Estimates for ideal, clean interfaces

Pnnm CaCl2(010) on Pnma ThSe2(100) was studied in ML-predicted r2SCAN+rVV10, where its work of separation equals 0.61 J/m².
P6422 TaSi2(10-10) on Pna21 BiInO3(010) was studied in ML-predicted r2SCAN+rVV10 (remark: this method failed a lab check: work of separation), where its work of separation equals 2.66 J/m².
TiAl(110) [P4/mmm] on Rb2TeCl6(110) [Fm-3m] was studied in ML-predicted r2SCAN+rVV10 (remark: this method failed a lab check: work of separation), where its work of separation equals 1.47 J/m².
N-terminated TaN(10−12) (tungsten carbide structure) covered by CuAu(101) was studied in ML-predicted r2SCAN+rVV10 (remark: this method has passed no lab check, and failed one on pairs that react), where its work of separation equals 1.52 J/m².
Within ML-predicted r2SCAN+rVV10, Y3Ge4(001) [Cmcm] on MgGeN2(010) [Pna21] (remark: this method failed a lab check: work of separation) is found to have a work of separation of 1.88 J/m².
Within ML-predicted r2SCAN+rVV10, TaN(10-11) [P-6m2] on ZrSiO4(110) [I41/amd] (remark: this method failed a lab check: work of separation) is found to have a work of separation of 2.16 J/m².
Within ML-predicted r2SCAN+rVV10, Pm-3m ZrRu(110) on Pbam Ru5Si3(010) is found to have a work of separation of 4.26 J/m².
Within ML-predicted r2SCAN+rVV10, Ho(0001) [P63/mmc] on TaN(10-10) [P-6m2] is found to have a work of separation of 3.36 J/m².